crystal, symmetry, system, method, ionization energy [eV]
rubidium niobium tungsten oxide RbNbW2O9, Cmm2, "(0 1 0)-oriented surface, from the bulk band edges", ML-DFT-r2SCAN, 5.8